Surrogate-model predictions

## 4H-SiC, substitutional In on the Si sublattice diffusing with a Si vacancy in the -2 charge state
estimated r2SCAN results
long-range migration barrier: 3.72 eV

## diamond cubic Si, nearest-neighbour configuration of a single O atom replacing Si and the Se-on-Si substitution
ML-estimated HSE06 results
remark: shallow levels aren't counted
energy of the +1/0 transition above the valence band top: 0.82 eV

## monoclinic HfO2, nearest-neighbour pair of one Nb atom in place of a host Hf atom and substitutional Ag on the Hf site
ML-estimated HSE06 results
energy gain upon Ag_Hf(-3) + Nb_Hf(+1) → Ag_Hf–Nb_Hf(-2): 0.97 eV

## α-Al2O3 (R-3c), nearest-neighbour configuration of the Be-on-Al substitution and Na occupying one Al site
ML-estimated HSE06 results
binding energy (positive if they attract) (between neutral defects): 1.31 eV

## hafnon, HfSiO4, molybdenum in place of one silicon atom beside arsenic substituting for silicon
ML-HSE06 results
binding energy (positive if they attract) (As_Si(+1) + Mo_Si(+1) → As_Si–Mo_Si(+2)): -0.28 eV

## C-type Sc2O3, nearest-neighbor pair of an Y_Sc substitution and a carbon atom occupying an oxygen site
surrogate HSE06 results
remark: shallow levels aren't counted
position of the +2/+1 level above the VBM: 2.96 eV

## α-quartz SiO2, Li on the Si sublattice directly beside Mg substituting for Si
surrogate HSE06 results
remark: shallow levels aren't counted
transition level above valence band (0/-1): 2.68 eV

## ZrSiO4 (I41/amd), migration of interstitial iron, zircon-type, charge +2
ML-estimated HSE06 results
energy barrier for diffusion (excluding formation): 0.54 eV

## Hf0.5Zr0.5O2 in hafnia's polar orthorhombic form, with Hf and Zr in alternate (001) planes, one Ca atom in place of a host Hf atom paired with the F_i defect at nearest-neighbour distance
ML-HSE06 results
pair binding energy at total charge -3: 0.24 eV

## ZnTe (F-43m), titanium migration by the interstitial mechanism, zinc-blende, charge 0
surrogate r2SCAN results
migration enthalpy: 1.13 eV

## fcc Ni, Pt_Ni-V_Ni pair
ML-estimated r2SCAN results
migration barrier: 1.45 eV

## hexagonal La2O3, Ga on O's site next to Hf on La's site
ML-HSE06 results
remark: shallow levels aren't counted
thermodynamic +6/+4 level above the valence band: 2.03 eV

## zinc-blende SiGe, Cd on Ge's site next to a vacancy of Si, an ordered alloy
ML-estimated HSE06 results
remark: shallow levels aren't counted
position of the -1/-2 level above the VBM: 0.72 eV

## wurtzite GaN, one Ag atom in place of a host Ga atom and one Zn atom in place of a host Ga atom on neighbouring sites
ML-predicted HSE06 results
association energy for Ag_Ga(0) + Zn_Ga(-1) → Ag_Ga–Zn_Ga(-1): 0.23 eV

## wurtzite AlN, Cd_Al-Zr_Al complex
ML-predicted HSE06 results
energy lowering upon pairing, Cd_Al(-1) + Zr_Al(0) → Cd_Al–Zr_Al(-1): 0.2 eV

## InGaZnO4 (P2/m), Sn substituting for Zn directly beside substitutional Si on the Ga site, an ordered alloy
ML-predicted HSE06 results
binding energy (positive if they attract) (between neutral defects): -0.17 eV

## monoclinic ZrO2 (P2_1/c, monoclinic), interstitial vanadium diffusion, monoclinic, charge state +2
estimated DFT (r2SCAN) results
migration barrier: 2.7 eV

## B4 ZnO, In on the Zn sublattice directly beside a single Ni interstitial
surrogate HSE06 results
binding energy (positive if they attract) (In_Zn(+1) + Ni_i(+1) → In_Zn–Ni_i(+2)): -0.59 eV

## WS2 (P63/mmc), interstitially diffusing Br [-1], bulk 2H
ML-estimated HSE06 results
migration enthalpy: 1.04 eV

## cubic InP (F-43m), Mo occupying one In site next to the Be interstitial
ML-predicted HSE06 results
fixed-charge binding energy (q = +3): -0.27 eV

## Si2N2O, interstitially diffusing Se, q = 0, orthorhombic
ML-estimated r2SCAN results
migration barrier: 0.7 eV

## beta-Si3N4, arsenic replacing a nitrogen atom next to tin in place of one silicon atom
ML-estimated HSE06 results
pair binding energy at total charge +1: 0.27 eV

## BeO, Ge on the Be site paired with a Be vacancy carrying total charge -2, wurtzite
estimated r2SCAN results
rate-limiting migration barrier: 2.26 eV

## bixbyite In2O3, complex of Be on the In site and Fe on the In site
ML-estimated HSE06 results
binding energy (positive if they attract) (between neutral defects): 0.31 eV